Surrogate-model predictions

| Crystal | Space group | Case | Functional | Result |
|---|---|---|---|---|
| monoclinic HfO2 | P21/c | C interstitial with Lu substituting for Hf as its nearest neighbour | surrogate HSE06 | reaction energy gain for Lu_Hf(-1) + C_i(-2) → Lu_Hf–C_i(-3) -0.2 eV |
| 4H-SiC | - | H_i defect and one Ge atom in place of a host Si atom side by side | surrogate HSE06 | fixed-charge binding energy (q = +1) 0.14 eV |